Estimated by a model fitted to DFT

We ran ML-predicted HSE06 hybrid DFT on a fluorine–silicon defect pair (F_{O}–Si_{O}) in HfO2 (space group Pca2_1, orthorhombic) and found that its binding energy (positive if they attract) (F_O(+1) + Si_O(-2) → F_O–Si_O(-1)) is 0.72 eV. When a silver–strontium defect pair (Ag_{Zr}–Sr_{Zr}) in baddeleyite (ZrO2) is calculated with ML-estimated HSE06 hybrid DFT, the binding energy (positive if they attract) (Ag_Zr(-1) + Sr_Zr(-2) → Ag_Zr–Sr_Zr(-3)) is 0.52 eV. We ran ML-estimated HSE06 hybrid DFT on a boron–tantalum defect pair (B_{In}–Ta_{Ga}) in ZnGaInO4 (space group P2/m, monoclinic) (ordered alloy) and found that its binding energy (positive if they attract) (Fermi level at the valence band's top) is -0.01 eV. We ran estimated HSE06 hybrid DFT on a rhenium–strontium defect pair (Re_{Si}–Sr_{Si}) in quartz (SiO2) (space group P3_221, trigonal) and found that its binding energy (positive if they attract) (Re_Si(+1) + Sr_Si(0) → Re_Si–Sr_Si(+1)) is 2.4 eV. When a tin–gallium defect pair (Sn_{Ga}–Ga_{i}) in monoclinic Ga2O3 is calculated with surrogate HSE06 hybrid DFT, the binding energy (positive if they attract) (Sn_Ga(+1) + Ga_i(+1) + 2 e⁻ → Sn_Ga–Ga_i(0)) is -0.23 eV. We ran surrogate HSE06 hybrid DFT on a complex of boron-site zinc and boron-site calcium in h-boron nitride (space group P6$_3$/mmc) and found that its binding energy (positive if they attract) (between neutral defects) is 1.53 eV. We ran ML-predicted HSE06 hybrid DFT on Ba on Si's site next to interstitial Ni in 4H-SiC (space group P63mc) and found that its binding energy (positive if they attract) (Ba_Si(0) + Ni_i(+1) → Ba_Si–Ni_i(+1)) is 1.23 eV. We ran ML-estimated HSE06 hybrid DFT on a tungsten–iron defect pair (W_{In}–Fe_{i}) in c-In2O3 and found that its binding energy (positive if they attract) (W_In(+3) + Fe_i(0) → W_In–Fe_i(+3)) is 0.09 eV. When Mo on W's site next to Ti on W's site in 2H-WSe2 (space group P63/mmc) is calculated with ML-predicted HSE06 hybrid DFT, the binding energy (positive if they attract) (between neutral defects) is -0.09 eV. We ran ML-HSE06 hybrid DFT on Mg on Ga's site next to Mg on Ga's site in zinc-blende GaAs (space group F-43m) and found that its binding energy (positive if they attract) (Fermi level at mid-gap) is -0.32 eV. We ran ML-predicted HSE06 hybrid DFT on a magnesium–hydrogen defect pair (Mg_{Ga}–H_{i}) in GaN and found that its binding energy (positive if they attract) (Mg_Ga(-1) + H_i(+1) → Mg_Ga–H_i(0)) is 1.12 eV. We ran estimated HSE06 hybrid DFT on Ga on Zr's site next to interstitial Fe in HfZrO4 (space group Pc) (an ordered alloy) and found that its binding energy (positive if they attract) (Ga_Zr(-1) + Fe_i(+2) → Ga_Zr–Fe_i(+1)) is 1.04 eV.